Surrogate-model predictions

polar orthorhombic HfO2, single W atom replacing Hf with P occupying one Hf site as its nearest neighbour by surrogate HSE06 -> binding energy (positive if they attract) (P_Hf(+1) + W_Hf(+1) → P_Hf–W_Hf(+2)) 0.38 eV
α-quartz SiO2 [P3221], nearest-neighbor pair of a C interstitial and Mg substituting for Si by ML-HSE06 -> fixed-charge binding energy for Mg_Si(0) + C_i(+2) → Mg_Si–C_i(+2) 3.88 eV
4H-SiC, complex of Co in place of one Si atom and S on the C site by surrogate HSE06 -> binding energy (Fermi level at the valence band's top) 0.12 eV
monoclinic Ga2O3, 1NN complex of Sc at a site normally held by Ga with a single Mg atom replacing Ga by surrogate HSE06 -> complex binding energy, Mg_Ga(+1) + Sc_Ga(0) → Mg_Ga–Sc_Ga(+1) 0.11 eV